Formula  Symmetry  System  Theory  Remark  Result
Be2AlAsS2  C222  -  ML-r²SCAN  -  magnetic moment per atom 0.000 μB per atom
Ba2ZrCu7Ge2S12  R-3m  -  ML-r²SCAN  -  d ln μ/d ln V of the magnetic moment μ 0.66
C10H11ClN2O2S  P-1  at 300 K  ML-r²SCAN  -  percentage of lattice thermal conductivity from wave-like tunnelling 19.9
K9Nd3Sn2P7S28  P4/nnc  (110) surface plane  ML-r2SCAN+rVV10  4f levels left out  estimated E_gap at the surface 1.02 eV
Ag2PuF6  Immm  -  ML-r2SCAN shifted to the HSE06 gap  -  Abbe value 14.3
Y6CuS2  P-62m  -  ML-r2SCAN+rVV10  -  plasma frequency along the direction where it is lowest 1.35 eV
Cr2PdAl3  P63/mmc  -  ML-r²SCAN  -  plasma frequency along the direction where it is lowest 1.95 eV
MnPd2In  I4/mmm  -  ML-r²SCAN  -  C33 169 GPa
Nb3PbC  Cmcm  -  ML-r²SCAN  -  D(EF) 0.533 per eV per atom
Ta5La3  P4/mmm  -  ML-r²SCAN  -  perceptual lightness L* 79.9
Ti5Si8Te5  Cmce  -  ML-r²SCAN  -  opaque-surface solar absorptance α_sol 50.3 %
Na3Sc2Si2BPt4O18  P-1  -  ML-r²SCAN  -  highest LO phonon frequency at Γ 1134 cm-1
Ba2PN3  Cmce  300 K  ML-r²SCAN  -  heat-capacity-weighted relative anharmonic linewidth (% of phonon frequency) 2.01
NiRhAs  P-62m  -  ML-r²SCAN  -  D(EF) 0.341 per eV per atom
Ce6SiAs2S3  C2/m  -  ML-r2SCAN+rVV10  -  absorptive part ε2 of the complex permittivity for 633 nm light 7.6
Pd(111) on V2C(111) (ζ-Fe2N structure)  -  -  ML-r2SCAN+rVV10  this method failed a lab check  contact angle 0 deg